- In0.9375Al0.0625As0.5P0.5/In0.25Al0.75As0.8125P0.1875 on In0.5625Al0.4375P(001): ML-HSE06 + SOC (remark: this method failed a lab check) hole barrier from the first layer into the second 0.41 eV
- InP–HgₓMg₁₋ₓSe (x = 0.6875) heterointerface (substrate: GaP₀.₆₈₇₅Sb₀.₃₁₂₅(001)): ML-HSE06 + SOC (remark: this method failed a lab check) hole barrier from the first layer into the second 0.00 eV
- In₀.₁₈₇₅Al₀.₆₂₅Ga₀.₁₈₇₅N–In₀.₁₈₇₅Al₀.₅Ga₀.₃₁₂₅N heterointerface (substrate: GaN(0001)): ML-HSE06 + SOC (remark: this method failed a lab check) hole barrier from the first layer into the second -0.11 eV
- InₓGa₁₋ₓAs (x = 0.125)–AlₓGa₁₋ₓAs (x = 0.375) heterointerface (substrate: InP(001)): ML-HSE06 + SOC (remark: this method failed a lab check) hole barrier from the first layer into the second 0.17 eV